1. cobalt indium germanide Co$_3$In$_2$Ge$_2$ (C2/m, No. 12), (001) surface plane: ML-RPBE RPBE-calculated carbon adsorption energy ΔE_C* 3.14 eV
2. Pt7SnGa2 (I4/mmm), (101) surface: ML-RPBE RPBE-calculated adsorption energy E$_{ads}$ for OH 0.42 eV